P42/mnm RuO2(110) on Ia-3 Y2O3(110) by ML-r²SCAN+rVV10 (remark: this method failed a lab check) → W_sep 1.52 J m⁻²
film of TiSi2(010) [Fddd] on SrO(100) by ML-r²SCAN+rVV10 (remark: this method failed a lab check) → W_sep 1.02 J m⁻²
C2/m CuAl(11-2) on Ccce AuSn4(110) by ML-r²SCAN+rVV10 (remark: this method failed a lab check) → W_sep 1.73 J m⁻²
film of NbAs(101) on TiSi2(001) [Fddd] by ML-r²SCAN+rVV10 (remark: this method failed a lab check) → W_sep 3.02 J m⁻²
film of MgF2(110) on Cu2ZnSnSe4(100) by ML-r²SCAN+rVV10 (remark: this method failed a lab check) → W_sep 0.30 J m⁻²
film of LaZn(110) on LiBr(110), lattice match 3 by ML-r²SCAN+rVV10 (remark: this method failed a lab check) → W_sep 0.64 J m⁻²
film of cubic ZrO2(110) on Al5C3N(0001) by ML-r²SCAN+rVV10 (remark: this method failed a lab check) → W_sep 1.43 J m⁻²
P4/nmm LaOF(001) on Fm-3m MgO(100) by ML-r²SCAN+rVV10 (remark: this method failed a lab check) → W_sep 0.90 J m⁻²
film of ZrSiSe(001) on TiSi2(001) [Fddd], lattice match 2 by ML-r²SCAN+rVV10 (remark: this method failed a lab check) → W_sep 0.94 J m⁻²
film of BaNb4O6(100) on CoSi(100) by ML-r²SCAN+rVV10 (remark: this method failed a lab check) → W_sep 3.12 J m⁻²
film of CaSO4(100) on PbS(100) by ML-r²SCAN+rVV10 (remark: this method failed a lab check) → W_sep 0.33 J m⁻²
film of trigonal Si3N4(10-10) on WSi2(101) by ML-r²SCAN+rVV10 (remark: this method failed a lab check) → W_sep 2.43 J m⁻²